Compound, Symmetry, System, Theory, Remark, Result
V₂In₂Ge₂Se₉, P1̄, Se antisite on the vanadium site (Se_V), ML-hybrid DFT (HSE06), further charges may be stable, (−/0) acceptor level above the valence band 0.79 eV
Ba₂ZnSn₂Te₂F₈, P2₁/c, -, ML-r²SCAN+rVV10, -, effective mass of a hole (m*h) 0.74 m_e
Ag2HgSnS4, I-4, "neutral Ag vacancy, Ag-rich", ML-r²SCAN+rVV10, -, E_form 0.88 eV
SrTi₂V₄B₄O₂₁, Cmcm, -, ML-r²SCAN+U, -, bulk modulus K 109 GPa